Q: What does ML-HSE06 + spin-orbit coupling give for Al0.75Ga0.25As0.1875P0.8125/ZnS on GaP(001) (remark: this method failed a lab check)?
A: The conduction band offset (ZnS relative to Al₀.₇₅Ga₀.₂₅As₀.₁₈₇₅P₀.₈₁₂₅) is 0.33 eV.